Estimates, from a fitted model

Columns: ML-estimated volume modulus [GPa]; ML-estimated enthalpy of formation from the elements [eV atom⁻¹]; ML-estimated thermal conductivity [W/(cm K)]; ML-estimated thermal expansion coefficient [10⁻⁶ K⁻¹]; ML-estimated atomic volume [Å³]
La0.7Fe4Ce0.3As12 is 120, -0.41, 0.0358, 11, 16.98
Ho2Ge2Pd is 102, -1.00, 0.114, 13, 20.2
Ti4N is 155, -0.83, 0.220, 7.8, 14.50
SrICl is 30.7, -2.44, 0.0084, 29, 32.1
PrB2 is 137, -0.56, 0.282, 7.8, 13.35
Au0.2Pd0.8Te2 is 63, -0.26, 0.130, 14, 24.5
YMn2Bi2 (#164) is 45.8, -0.39, 0.0331, 14, 26.4
Yb0.01Ca0.99Au3B0.32 is 103, -0.48, 0.246, 17, 18.53
Si3Ti2 is 145, -0.65, 0.242, 11, 14.43
Sr3MgAg is 22.1, -0.15, 0.136, 23, 38.2
BaH2SO5 (C2/c) is 41.9, -1.99, 0.0143, 22, 12.35
As2Te2Se is 42.2, -0.08, 0.0107, 17, 26.7
Al2.01SiO4.43F1.9H0.1 is 164, -3.51, 0.100, 7.6, 9.43
RbCaSr2F7 is 54, -3.97, 0.0160, 21, 17.28
Sr2GaSbO6 is 172, -2.61, 0.0433, 10, 12.14
LuGaO3 is 187, -3.11, 0.099, 8, 11.96
Gd3Ti3InCuO13 is 171, -3.12, 0.0180, 9, 11.77
ordered ZrNbAl0.5In0.5C is 159, -0.72, 0.222, 8, 15.94
Co4V2O9 is 133, -1.84, 0.0329, 10, 10.97
HoKCl4 is 19.8, -2.51, 0.0122, 26, 29.2
K1.6Na0.4MgC2O6 is 55, -2.15, 0.0210, 22, 12.22
Nb2Fe3NiO10 is 177, -2.16, 0.0330, 8, 11.01
Er2Pd2O7 is 207, -2.17, 0.0481, 7.8, 11.53
K1.1Na0.9MgC2S6 is 18.4, -0.75, 0.0126, 26, 22.7
Co0.9Ru0.1P3 is 163, -0.46, 0.195, 7.0, 14.20
MnCoF6 is 24.9, -2.43, 0.0278, 20, 12.02
LiGaGe2O6 (#15) is 113, -2.12, 0.059, 6.7, 10.96
RbC8Br3N6 is 9.4, 0.32, 0.0218, 33, 19.85
HgS0.4Se0.6 is 56, -0.23, 0.0077, 7.9, 26.6
NdH4I3O11 is 34.5, -1.05, 0.0093, 25, 13.38
Ce7Nb3 is 37.6, -0.03, 0.061, 9, 27.9
ordered GeS0.8Se0.2 is 38.0, -0.34, 0.0143, 14, 21.0